# Machine-learning estimates for materials that may not exist (not calculations)

[ML-r²SCAN] Mn3Cu2BeGe3 (P3m1), (10-11) surface: γ_surf = 1.0 J/m²